ML-r²SCAN gives YZr2Pd9 (Pmm2) a reflectance (650 nm) of 53.7 %.
ML-r²SCAN predicts that Cu4In4Sn (I4/mmm) has a plasmonic quality −ε1/ε2 at 633 nm of 1.20.
ML-r²SCAN gives SrAu2Sc2 (P4/nmm) a hydrostatic bulk modulus of 66 GPa.
ML-r²SCAN gives Hf2Sc10TlC2S12 (I4/mmm) a Young's modulus of 135 GPa.